Learned estimates of DFT results

ML-r2SCAN run on Ag3FeAl2 (P-6m2) finished: calculated density = 7.65 g/cm^3
ML-r²SCAN+U run on CdAsO4 (C2/c) finished: vibrational free energy at 50 K = 68.9 meV per atom
ML-r2SCAN run on strontium zinc sulfide (Sr2ZnS3) (Pnma) finished: hole effective mass along [001] = 1.59 mₑ
ML-r2SCAN run on LaIrAl (I41/amd) finished: θD = 210 K
ML-r²SCAN+rVV10 run on scandium platinum selenide (ScPt3Se4) (Pm-3n) finished: tensile modulus = 69 GPa
ML-r2SCAN run on tantalum nickel germanide (Ta2NiGe) (P2_1/m) finished: N(EF) = 0.67 per eV per atom
ML-r²SCAN+rVV10 run on bismuth selenide (BiSe) (P4_332) finished: ħω of the lowest plasmon = 14.6 eV
ML-r2SCAN run on Hf-Fe-Al compound Hf2FeAl2 (C2/m) finished: transverse speed of sound = 2.57 km s⁻¹